Estimates, from a fitted model

For each compound: ML-estimated formation enthalpy [eV/atom]; ML-estimated room-temperature thermal conductivity [W/(cm K)]; ML-estimated modulus of compression [GPa]
CsMg3Cl7 = -2.25, 0.0110, 21
As2VAl = -0.54, 0.079, 90
V0.25Ni0.75F1.5 = -2.16, 0.0288, 90
YbCr4Sb9 = -0.24, 0.0207, 76
Er0.99Fe0.01Sb3 (space group Cmcm) = -0.58, 0.112, 58
SrH6SO7 = -1.59, 0.0106, 38
NdIO = -2.98, 0.0286, 39
Li8P2O = -1.08, 0.0326, 44